Ba2MnSe3 (Pnma) by ML-r²SCAN+rVV10 → hydrostatic bulk modulus 42 GPa
TiP2Se6 (R3) by ML-r²SCAN+rVV10 → hydrostatic bulk modulus 18 GPa
LaPt2Zn9 (I41/amd) by ML-r2SCAN → sunlight absorbed by an opaque piece 34.6 %
NiAg2Zr3 (P6/mmm) by ML-r2SCAN → transverse sound speed 2.16 km/s
Tl2La4Te5 (P-3m1) by ML-r²SCAN+rVV10 → states at Fermi level 0.369 per eV per atom
amorphous La67Sn33 by ML-r2SCAN (remark: a learned potential made the glass) → mean coordination 10.2
Mg6AuZn (Pmm2) by ML-r2SCAN → cohesive energy with spin-orbit coupling 2.07 eV/atom
Nb2CrCo (P4/mmm) by ML-r2SCAN → reflectance (650 nm) 58.8 %